Machine-learning estimates for materials that may not exist (not simulated directly)

When Ti2NbRu (Fm-3m) is calculated with ML-r2SCAN, the spin polarisation at Fermi level is -10 %.

When PtNi12Te3 (P4/mmm) is calculated with ML-r2SCAN, the spin polarisation at Fermi level is -35 %.